Rough figures, taken from calculations and perturbed at random

4H-SiC, Cl_C-P_C pair by approximate HSE06 → charge-conserving binding energy for Cl_C(+2) + P_C(+1) → Cl_C–P_C(+3) -1.05 eV
monoclinic HfO2 [P21/c], W_Hf-Y_Hf complex by approximate HSE06 → E_B (neutral) 3.33 eV